Estimates, from a fitted model

For each compound: ML-estimated lattice part of the thermal conductivity [W m⁻¹ K⁻¹]; ML-estimated formation enthalpy [eV/atom]; ML-estimated modulus of compression [GPa]; ML-estimated highest zone-centre phonon frequency [cm⁻¹]; ML-estimated characteristic Debye temperature [kelvin]
Eu2BaSb2 1.32, -1.3, 34.6, 131, 182
Ca5In4Bi5 1.12, -0.61, 36.7, 181, 160
La₀.₈₉Fe₄Sb₁₁.₉₈Ge₀.₀₄ 1.47, -0.22, 91, 252, 311
CeFe₄Si₁₂ (No. 204) 7.1, -0.41, 148, 485, 662
Cu0.22Tl0.78GaTe2 0.55, -0.41, 26.0, 229, 158
AlCO 43.0, -1.6, 138, 1259, 740
SiSbS₃ 2.00, -0.55, 23.6, 589, 226
SnBi₃SbSe₇ 0.67, -0.33, 43.5, 190, 179
Pb₀.₄Sn₀.₄In₀.₂Te₀.₉₉S₀.₀₁ 1.02, -0.35, 38.3, 51.4, 173
ErRhSb 2.56, -1.0, 117, 202, 245
Tb0.91Fe4Ge9.576Pb2.394 1.72, -0.13, 98, 284, 293
Er₉Cu₂S₆ 4.34, -1.6, 90, 279, 275
SmIr2Ge4 2.63, -0.62, 151, 276, 282
CaAg2SnSe4 0.349, -0.74, 38.8, 252, 161
ErSnSb₃Te₇ 0.51, -0.44, 36.2, 170, 174
Cu₃AuSe₂ 0.70, -0.16, 75, 240, 182